Approximate values from a learned model for real and hypothetical materials

interface of β-(Al₀.₃₇₅Ga₀.₆₂₅)₂O₃ with β-Al₁.₅In₀.₂₅Ga₀.₂₅O₃, (010) orientation, at the in-plane lattice constant of β-Al₀.₅Ga₁.₅O₃
functional: an ML model of a dielectric-dependent hybrid+SOC
remark: this method failed a lab check
valence band step from β-Al₁.₅In₀.₂₅Ga₀.₂₅O₃ to β-Al₀.₇₅Ga₁.₂₅O₃: 0.2 eV

interface of β-Al₀.₅In₀.₂₅Ga₁.₂₅O₃ with β-(Al₀.₃₇₅Ga₀.₆₂₅)₂O₃, (010) orientation, at the in-plane lattice constant of β-Al₀.₅In₀.₅GaO₃
functional: an ML model of a dielectric-dependent hybrid+SOC
remark: this method failed a lab check
valence band step from β-Al₀.₇₅Ga₁.₂₅O₃ to β-Al₀.₅In₀.₂₅Ga₁.₂₅O₃: 0.1 eV

LaAlO3/AgTaO3 on LaAl0.5Ga0.5O3(001)
functional: an ML model of a dielectric-dependent hybrid+SOC
remark: this method failed a lab check
valence band step from AgTaO₃ to LaAlO₃: -0.8 eV

PbTiO3/BiAl0.25Sc0.75O3 on PrScO3(001)
functional: an ML model of a dielectric-dependent hybrid+SOC
remark: this method failed a lab check
valence band step from BiAl₀.₂₅Sc₀.₇₅O₃ to PbTiO₃: 0.3 eV

interface of PbHfO₃ with YSc₀.₅Lu₀.₅O₃, (001) orientation, at the in-plane lattice constant of Ba₀.₅Sr₀.₅Hf₀.₂₅Sn₀.₇₅O₃
functional: an ML model of a dielectric-dependent hybrid+SOC
remark: this method failed a lab check
valence band step from YSc₀.₅Lu₀.₅O₃ to PbHfO₃: 0.4 eV

interface of BaSnO₃ with AgSbO₃, (001) orientation, at the in-plane lattice constant of K₀.₅Ag₀.₅Ta₀.₇₅Sb₀.₂₅O₃
functional: an ML model of a dielectric-dependent hybrid+SOC
remark: this method failed a lab check
valence band step from AgSbO₃ to BaSnO₃: -1.1 eV

NaTaO3/K0.5Ag0.5TaO3 on BaTiO3(001)
functional: an ML model of a dielectric-dependent hybrid+SOC
remark: this method failed a lab check
valence band step from K₀.₅Ag₀.₅TaO₃ to NaTaO₃: -0.3 eV

interface of β-(Al₀.₇₅In₀.₂₅)₂O₃ with β-Al₀.₂₅In₀.₅Ga₁.₂₅O₃, (001) orientation, at the in-plane lattice constant of β-Ga₂O₃
functional: an ML model of a dielectric-dependent hybrid+SOC
remark: this method failed a lab check
valence band step from β-Al₀.₂₅In₀.₅Ga₁.₂₅O₃ to β-Al₁.₅In₀.₅O₃: -0.5 eV

β-Al0.75In0.25GaO3/β-Al1.5In0.5O3 on β-AlIn0.5Ga0.5O3(010)
functional: an ML model of a dielectric-dependent hybrid+SOC
remark: this method failed a lab check
valence band step from β-Al₁.₅In₀.₅O₃ to β-Al₀.₇₅In₀.₂₅GaO₃: 0.3 eV

interface of SrSnO₃ with NaNbO₃, (001) orientation, at the in-plane lattice constant of PbHf₀.₂₅Sn₀.₇₅O₃
functional: an ML model of a dielectric-dependent hybrid+SOC
remark: this method failed a lab check
valence band step from NaNbO₃ to SrSnO₃: -0.8 eV

interface of LaSc₀.₇₅Y₀.₂₅O₃ with LaInO₃, (001) orientation, at the in-plane lattice constant of BaSnO₃
functional: an ML model of a dielectric-dependent hybrid+SOC
remark: this method failed a lab check
valence band step from LaInO₃ to LaSc₀.₇₅Y₀.₂₅O₃: -0.1 eV

Sr0.5Ca0.5ZrO3/Sr0.5Pb0.5HfO3 on Ba0.5Pb0.5TiO3(001)
functional: an ML model of a dielectric-dependent hybrid+SOC
remark: this method failed a lab check
valence band step from Sr₀.₅Pb₀.₅HfO₃ to Sr₀.₅Ca₀.₅ZrO₃: -1.2 eV

interface of Sr₀.₅Ca₀.₅SnO₃ with Ba₀.₅Pb₀.₅Hf₀.₅Ti₀.₅O₃, (001) orientation, at the in-plane lattice constant of LaGaO₃
functional: an ML model of a dielectric-dependent hybrid+SOC
remark: this method failed a lab check
valence band step from Ba₀.₅Pb₀.₅Hf₀.₅Ti₀.₅O₃ to Sr₀.₅Ca₀.₅SnO₃: -1.5 eV

interface of LaSc₀.₅In₀.₅O₃ with PbSnO₃, (001) orientation, at the in-plane lattice constant of SrTiO₃
functional: an ML model of a dielectric-dependent hybrid+SOC
remark: this method failed a lab check
valence band step from PbSnO₃ to LaSc₀.₅In₀.₅O₃: -0.5 eV

Ba0.5Pb0.5TiO3/KTa0.75Sb0.25O3 on KSbO3(001)
functional: an ML model of a dielectric-dependent hybrid+SOC
remark: this method failed a lab check
valence band step from KTa₀.₇₅Sb₀.₂₅O₃ to Ba₀.₅Pb₀.₅TiO₃: 1.3 eV

interface of SrZr₀.₂₅Ti₀.₇₅O₃ with CaZrO₃, (001) orientation, at the in-plane lattice constant of KNbO₃
functional: an ML model of a dielectric-dependent hybrid+SOC
remark: this method failed a lab check
valence band step from CaZrO₃ to SrZr₀.₂₅Ti₀.₇₅O₃: 0.5 eV

interface of β-Al₀.₅In₀.₂₅Ga₁.₂₅O₃ with β-AlGaO₃, (001) orientation, at the in-plane lattice constant of β-In₀.₂₅Ga₁.₇₅O₃
functional: an ML model of a dielectric-dependent hybrid+SOC
remark: this method failed a lab check
valence band step from β-AlGaO₃ to β-Al₀.₅In₀.₂₅Ga₁.₂₅O₃: 0.2 eV

interface of Sr₀.₅Pb₀.₅Zr₀.₂₅Ti₀.₇₅O₃ with PbTiO₃, (001) orientation, at the in-plane lattice constant of SrTiO₃
functional: an ML model of a dielectric-dependent hybrid+SOC
remark: this method failed a lab check
valence band step from PbTiO₃ to Sr₀.₅Pb₀.₅Zr₀.₂₅Ti₀.₇₅O₃: -0.1 eV

interface of BaSnO₃ with LaScO₃, (001) orientation, at the in-plane lattice constant of PrScO₃
functional: an ML model of a dielectric-dependent hybrid+SOC
remark: this method failed a lab check
valence band step from LaScO₃ to BaSnO₃: -0.6 eV

interface of β-(In₀.₂₅Ga₀.₇₅)₂O₃ with β-(Al₀.₂₅Ga₀.₇₅)₂O₃, (010) orientation, at the in-plane lattice constant of β-Al₀.₅In₀.₅GaO₃
functional: an ML model of a dielectric-dependent hybrid+SOC
remark: this method failed a lab check
valence band step from β-Al₀.₅Ga₁.₅O₃ to β-In₀.₅Ga₁.₅O₃: -0.1 eV

interface of β-AlIn₀.₂₅Ga₀.₇₅O₃ with β-Ga₂O₃, (010) orientation, at the in-plane lattice constant of β-Al₀.₂₅Ga₁.₇₅O₃
functional: an ML model of a dielectric-dependent hybrid+SOC
remark: this method failed a lab check
valence band step from β-Ga₂O₃ to β-AlIn₀.₂₅Ga₀.₇₅O₃: -0.1 eV

Sr0.5Ca0.5SnO3/AgTaO3 on Ca0.5Pb0.5Zr0.5Ge0.5O3(001)
functional: an ML model of a dielectric-dependent hybrid+SOC
remark: this method failed a lab check
valence band step from AgTaO₃ to Sr₀.₅Ca₀.₅SnO₃: -1.3 eV

interface of LaSc₀.₂₅In₀.₇₅O₃ with YInO₃, (001) orientation, at the in-plane lattice constant of KTaO₃
functional: an ML model of a dielectric-dependent hybrid+SOC
remark: this method failed a lab check
valence band step from YInO₃ to LaSc₀.₂₅In₀.₇₅O₃: 0.1 eV

β-AlGaO3/β-Al1.5Ga0.5O3 on β-Ga2O3(010)
functional: an ML model of a dielectric-dependent hybrid+SOC
remark: this method failed a lab check
valence band step from β-Al₁.₅Ga₀.₅O₃ to β-AlGaO₃: 0.1 eV

interface of KNbO₃ with Y₀.₅Bi₀.₅ScO₃, (001) orientation, at the in-plane lattice constant of GdScO₃
functional: an ML model of a dielectric-dependent hybrid+SOC
remark: this method failed a lab check
valence band step from Y₀.₅Bi₀.₅ScO₃ to KNbO₃: -0.9 eV

interface of KSbO₃ with Sr₀.₅Pb₀.₅Sn₀.₅Ti₀.₅O₃, (001) orientation, at the in-plane lattice constant of LaInO₃
functional: an ML model of a dielectric-dependent hybrid+SOC
remark: this method failed a lab check
valence band step from Sr₀.₅Pb₀.₅Sn₀.₅Ti₀.₅O₃ to KSbO₃: -0.9 eV

interface of K₀.₅Na₀.₅NbO₃ with K₀.₅Ag₀.₅Ta₀.₂₅Nb₀.₇₅O₃, (001) orientation, at the in-plane lattice constant of SrHfO₃
functional: an ML model of a dielectric-dependent hybrid+SOC
remark: this method failed a lab check
valence band step from K₀.₅Ag₀.₅Ta₀.₂₅Nb₀.₇₅O₃ to K₀.₅Na₀.₅NbO₃: -0.1 eV

interface of SrZrO₃ with CaTiO₃, (001) orientation, at the in-plane lattice constant of KTaO₃
functional: an ML model of a dielectric-dependent hybrid+SOC
remark: this method failed a lab check
valence band step from CaTiO₃ to SrZrO₃: -0.6 eV

interface of β-Al₁.₂₅In₀.₅Ga₀.₂₅O₃ with β-(Al₀.₂₅Ga₀.₇₅)₂O₃, (001) orientation, at the in-plane lattice constant of β-Al₀.₅In₀.₂₅Ga₁.₂₅O₃
functional: an ML model of a dielectric-dependent hybrid+SOC
remark: this method failed a lab check
valence band step from β-Al₀.₅Ga₁.₅O₃ to β-Al₁.₂₅In₀.₅Ga₀.₂₅O₃: -0.2 eV

interface of Ba₀.₅Ca₀.₅Hf₀.₂₅Sn₀.₇₅O₃ with LaScO₃, (001) orientation, at the in-plane lattice constant of KNb₀.₇₅Sb₀.₂₅O₃
functional: an ML model of a dielectric-dependent hybrid+SOC
remark: this method failed a lab check
valence band step from LaScO₃ to Ba₀.₅Ca₀.₅Hf₀.₂₅Sn₀.₇₅O₃: -0.8 eV

interface of Ca₀.₅Pb₀.₅Sn₀.₇₅Ti₀.₂₅O₃ with KTa₀.₇₅Nb₀.₂₅O₃, (001) orientation, at the in-plane lattice constant of KTa₀.₅Nb₀.₅O₃
functional: an ML model of a dielectric-dependent hybrid+SOC
remark: this method failed a lab check
valence band step from KTa₀.₇₅Nb₀.₂₅O₃ to Ca₀.₅Pb₀.₅Sn₀.₇₅Ti₀.₂₅O₃: 0.9 eV

interface of SrHfO₃ with Sr₀.₅Pb₀.₅Sn₀.₅Ti₀.₅O₃, (001) orientation, at the in-plane lattice constant of PbSn₀.₅Ti₀.₅O₃
functional: an ML model of a dielectric-dependent hybrid+SOC
remark: this method failed a lab check
valence band step from Sr₀.₅Pb₀.₅Sn₀.₅Ti₀.₅O₃ to SrHfO₃: -1.1 eV